Thanks — so CsSiTe3 (R-3) has an ML-estimated thermal conductivity of 1.20 W/(m K), right?
At room temperature the ML-estimated total thermal conductivity of Na3Fe4AgO8 is approximately 0.51 W/(m K).